an ML model of the bands' velocities (r2SCAN, with PBEsol's spin-orbit correction) gives Sc5BiTe5 (C2/m) an unscreened plasma frequency ω_p from the r²SCAN functional of 3.01 eV.

ML-r2SCAN+rVV10 gives Sr2RePd4Bi3 (P-4m2, No. 115) a Drude plasma energy ħΩ_p of 3.00 eV.

ML-DFT (r2SCAN) gives SrIn7NiPd (Cmm2, No. 35) a Drude plasma energy ħΩ_p of 4.54 eV.

ML-DFT (r2SCAN) predicts that Lu3Ag5Pt2 (P-3m1, No. 164) has a Drude plasma energy ħΩ_p of 3.99 eV.

ML-DFT (r2SCAN) gives La3Rh2Mg7 (R-3m, No. 166) a Drude plasma energy ħΩ_p of 3.00 eV.

ML-DFT (r2SCAN) predicts that AlCo6Si6P2 (Fmmm, No. 69) has a Drude plasma energy ħΩ_p of 3.12 eV.

ML-DFT (r2SCAN) gives Y16HfCrGa4 (Cccm, No. 66) a Drude plasma energy ħΩ_p of 1.40 eV.

ML-DFT (r2SCAN) predicts that Sr2Ca3Ge4 (P21/c, No. 14) has a Drude plasma energy ħΩ_p of 1.51 eV.

ML-DFT (r2SCAN) predicts that U2W3Si4 (C2221, No. 20) has a Drude plasma energy ħΩ_p of 1.55 eV.

ML-DFT (r2SCAN) predicts that B8Ir10PdRu2Rh3 (C2/m) has a Drude plasma energy ħΩ_p of 3.96 eV.

ML-DFT (r2SCAN) predicts that Ba2Mg16Ti (Cm, No. 8) has a Drude plasma energy ħΩ_p of 2.29 eV.

ML-DFT (r2SCAN) gives ordered Ba0.2Sr0.8MnO3 (P4/mmm, No. 123) a Drude plasma energy ħΩ_p of 2.38 eV.

ML-DFT (r2SCAN) predicts that CoPtGa2 (Fm-3m, No. 225) has a Drude plasma energy ħΩ_p of 6.01 eV.

ML-DFT (r2SCAN) gives C5Ge3 (P63/mcm, No. 193) a Drude plasma energy ħΩ_p of 3.21 eV.

ML-DFT (r2SCAN) predicts that MnPtZn2 (Fm-3m, No. 225) has a Drude plasma energy ħΩ_p of 6.70 eV.

ML-DFT (r2SCAN) gives Rh4IrZn5 (P4/mmm, No. 123) a Drude plasma energy ħΩ_p of 6.66 eV.

ML-DFT (r2SCAN) predicts that Ba2Pt2Zn (C2/m, No. 12) has a Drude plasma energy ħΩ_p of 2.69 eV.

ML-DFT (r2SCAN) predicts that Tb3NiGa5 (P-62m, No. 189) has a Drude plasma energy ħΩ_p of 2.75 eV.

ML-DFT (r2SCAN) gives Sr5Ag4Zn (P4/mmm, No. 123) a Drude plasma energy ħΩ_p of 4.93 eV.

ML-DFT (r2SCAN) gives SrMg11Zn (C2/m, No. 12) a Drude plasma energy ħΩ_p of 4.67 eV.

ML-DFT (r2SCAN) predicts that CaAg6O8 (Pm-3, No. 200) has an unscreened plasma frequency ω_p from the r²SCAN functional of 2.35 eV.

ML-r2SCAN+rVV10 gives SbTeS3 (P21/m, No. 11) a Drude plasma energy ħΩ_p of 2.37 eV.

ML-r2SCAN+rVV10 predicts that Ba3La10Bi7Sb7 (P21/m, No. 11) has a Drude plasma energy ħΩ_p of 1.68 eV.

ML-DFT (r2SCAN) predicts that Th2MgTe2 (Cmmm, No. 65) has a Drude plasma energy ħΩ_p of 2.92 eV.

ML-DFT (r2SCAN) predicts that U6BO (P-31c, No. 163) has a Drude plasma energy ħΩ_p of 2.40 eV.

ML-DFT (r2SCAN) predicts that LaScAs2 (Cmcm) has a Drude plasma energy ħΩ_p of 1.26 eV.

ML-DFT (r2SCAN) predicts that AgNiP (P-6m2) has a Drude plasma energy ħΩ_p of 5.62 eV.

ML-DFT (r2SCAN) gives In2FeV6 (Pbam, No. 55) a Drude plasma energy ħΩ_p of 1.67 eV.

ML-DFT (r2SCAN) predicts that Y2Pd5Ga5 (Pmmm, No. 47) has a Drude plasma energy ħΩ_p of 4.73 eV.

ML-DFT (r2SCAN) predicts that VAu2 (P6422, No. 181) has a Drude plasma energy ħΩ_p of 2.15 eV.

ML-DFT (r2SCAN) gives BaMg9Ga2 (I41/amd, No. 141) a Drude plasma energy ħΩ_p of 2.90 eV.

ML-DFT (r2SCAN) predicts that Ba3Ag4Ge2 (C2/m, No. 12) has a Drude plasma energy ħΩ_p of 2.41 eV.